Learned estimates of DFT results (not first-principles results):

compound & theory & remark & predicted electronic band gap taking tail states into account [eV] \\
\hline
amorphous Sr$_{0.63}$Si$_{0.29}$Sc$_{0.08}$O$_{0.78}$N$_{0.37}$ & ML-r²SCAN & a learned potential made the glass & 2.26 \\